Surrogate-model predictions

According to estimated r2SCAN+rVV10, CoAl(110) on B-ended NbB2(0001) (aluminium diboride structure) (remark: this method has passed no lab check, and failed one on pairs that react) has a work of separation of 4.02 J/m2.

At the estimated r2SCAN+rVV10 level, a tetragonal AgLaOS(001)/rock-salt LiI(110) stack shows a work of separation of 0.82 J/m2.

At the estimated r2SCAN+rVV10 level, Fm-3m Co2MnGe(100) on C2/c NdB3O6(10-1) (remark: this method failed a lab check: work of separation) shows a work of separation of 1.05 J/m2.

According to estimated r2SCAN+rVV10, P6/mmm CoSn(10-10) on I4/mcm TlInSe2(110) (remark: this method failed a lab check: work of separation) has a work of separation of 1.4 J/m2.

According to estimated r2SCAN+rVV10, R-3 Mo3Te4(11-20) on Cmcm FeAl6(111) has a work of separation of 0.84 J/m2.

At the estimated r2SCAN+rVV10 level, P63/mmc Ti2InN(0001) on Fm-3m Rh(110) shows a work of separation of 6.05 J/m2.

According to estimated r2SCAN+rVV10, CoAl(110) bonded to orthorhombic perovskite-structured LaGaO3(010) (remark: this method failed a lab check: a work of adhesion's change between two substrates) has a work of separation of 2.34 J/m2.

At the estimated r2SCAN+rVV10 level, a tetragonal HfH2(112)/trigonal La2O2S(01-11) stack (remark: this method failed a lab check: work of separation) shows a work of separation of 1.25 J/m2.

At the estimated r2SCAN+rVV10 level, a TaN(10-11) (P-62m)/tetragonal Nb3B2(110) stack shows a work of separation of 4.21 J/m2.

According to estimated r2SCAN+rVV10, Fm-3m CrN(100) on I4/mmm SnF4(001) has a work of separation of 1.22 J/m2.

According to estimated r2SCAN+rVV10, I41/amd Mo2N(001) on Pm-3m LaPd3(110) has a work of separation of 2.98 J/m2.

According to estimated r2SCAN+rVV10, an orthorhombic Ru2Si(010)/tetragonal CuGaS2(110) stack (remark: this method failed a lab check: work of separation) has a work of separation of 1.89 J/m2.

At the estimated r2SCAN+rVV10 level, an orthorhombic LaGaO3(100)/cubic Li2S(110) stack shows a work of separation of 1.51 J/m2.

According to estimated r2SCAN+rVV10, Pnma LaLuO3(100) on F-43m ZnSe(110) has a work of separation of 1.18 J/m2.

According to estimated r2SCAN+rVV10, Fm-3m PbTe(110) on Cmcm CsCuO(110) has a work of separation of 0.31 J/m2.

At the estimated r2SCAN+rVV10 level, a cubic Pd3Sn(100)/cubic Si(110) stack (remark: this method failed a lab check: work of separation) shows a work of separation of 3.93 J/m2.

According to estimated r2SCAN+rVV10, a fcc Au(100)/orthorhombic Pt3Ge2(100) stack has a work of separation of 2.64 J/m2.

According to estimated r2SCAN+rVV10, a CsCl-type TlCl(100)/Ruddlesden-Popper Ca3Ti2O7(100) stack has a work of separation of 0.43 J/m2.

According to estimated r2SCAN+rVV10, a cubic TaC(100)/orthorhombic K2PtS2(001) stack (remark: this method failed a lab check: work of separation) has a work of separation of 0.42 J/m2.

At the estimated r2SCAN+rVV10 level, a cubic TiNiSn(100)/orthorhombic BiInO3(110) stack shows a work of separation of 1.87 J/m2.

At the estimated r2SCAN+rVV10 level, an orthorhombic V2MoO8(010)/α-Li3N(10-10) stack shows a work of separation of 2.43 J/m2.

At the estimated r2SCAN+rVV10 level, a hexagonal Ti5Si3(10-10)/pyrochlore Ca2Nb2O7(110) stack (remark: this method failed a lab check: work of separation) shows a work of separation of 2.12 J/m2.

At the estimated r2SCAN+rVV10 level, Ta(110) bonded to monazite-structured LaPO4(010) (remark: this method failed a lab check: a work of adhesion's change between two substrates) shows a work of separation of 0.93 J/m2.

According to estimated r2SCAN+rVV10, a cubic Nb3Sn(100)/rock-salt LiI(100) stack (remark: this method failed a lab check: work of separation) has a work of separation of 0.67 J/m2.